Q: What does an ML model of the study of adsorption in HSE06 (starting from r2SCAN's structures) give for the (113) surface of Y₅IrAg₄ (P4/mmm)?
A: The adsorption energy of H by HSE06 is -0.9 eV.

Task: estimate the ML-r2SCAN+rVV10 result for monolayer h-BN in contact with Nb (110).
Answer: unrelaxed work of separation 1.0 J/m²

Q: What does ML-r2SCAN+rVV10 give for monolayer antimonene on Bi(01-12)?
A: The unrelaxed work of separation is 0.3 J/m².

Task: estimate the ML-r2SCAN meta-GGA result for ScTi3Dy3N (R3m).
Answer: bulk modulus 73 GPa

Q: What does ML-r2SCAN meta-GGA give for a HfTi electrode on a-Al₂O₃ (remark: a learned potential made the glass)?
A: The unrelaxed work of separation is 4.1 J/m².

Q: What does ML-HSE06 hybrid DFT give for substitutional C on the O site in In(SeO₃)(OH) (P-1) (remark: further charges may be stable)?
A: The transition level above valence band (0/-1) is 3.4 eV.

Q: What does ML-HSE06 hybrid DFT give for C₂₀H₁₉Cl (Pc)?
A: The estimated band gap is 3.9 eV.

Q: What does ML-r2SCAN+rVV10 give for ScVWO7 (P213)?
A: The hole mass is 11 m_e.

Task: estimate the ML-r2SCAN meta-GGA result for Ta3Si2Sb2 (C2/m).
Answer: bulk modulus 120 GPa

Task: estimate the ML-r2SCAN meta-GGA result for Cr-doped Ag at 600 K.
Answer: free energy of segregation to grain boundaries 0.0 eV

Q: What does ML-r2SCAN meta-GGA give for a LaZn electrode on a-ZrO₂ (remark: a learned potential made the glass; this method failed a lab check)?
A: The effective work function is 3.6 eV.

Task: estimate the ML-r2SCAN meta-GGA result for Zr₆RuBi₂ (P-62m).
Answer: plasma frequency 3.1 eV

Q: What does ML-r2SCAN meta-GGA give for amorphous Fe63P22Hf15 (remark: a learned potential made the glass)?
A: The formation energy is -0.3 eV/atom.

Q: What does ML-r2SCAN+U give for AgZnF₄ (P2₁/c)?
A: The estimated band gap is 1.2 eV.

Task: estimate the ML-r2SCAN and r2SCAN+rVV10 result for La₅Mn₂MoSe₆S₆ (Pmma).
Answer: static dielectric constant 23

Task: estimate the ML-r2SCAN meta-GGA result for GaTiYOxNy glass (Ga:Ti:Y = 89:7:4, O:N = 69:31) (remark: a learned potential made the glass).
Answer: estimated gap with tail states 2.4 eV